A fitted model's guesses for known or invented materials (not simulated directly):

SrAg5 intermetallic [P6/mmm], (10-11) surface plane by ML-DFT (r2SCAN) -> tensile surface stress averaged over directions 0.64 N/m
ZrPtAu5 [P4/mmm], (112) surface by ML-DFT (r2SCAN) -> tensile surface stress averaged over directions 2.95 N/m
Zr4YGa3 intermetallic [I4/mmm], (105) surface plane by ML-DFT (r2SCAN) -> tensile surface stress averaged over directions 1.75 N/m
LuMoO4Br [P-1], (010) surface plane by ML-DFT (r2SCAN) -> tensile surface stress averaged over directions 0.47 N/m
Ag2CaSiO4 [I-4], (110) surface plane by ML-DFT (r2SCAN) -> tensile surface stress averaged over directions 0.70 N/m
ScRhIn2 intermetallic [Cmcm], (111) surface plane by ML-DFT (r2SCAN) -> tensile surface stress averaged over directions 1.39 N/m
lithium gallium sulfide LiGaS2 [P-4m2], (112) surface plane by ML-DFT (r2SCAN) -> tensile surface stress averaged over directions 0.21 N/m
Ca3Fe2Ge4O14 [C2], (100) surface plane by ML-r2SCAN+U -> tensile surface stress averaged over directions -0.73 N/m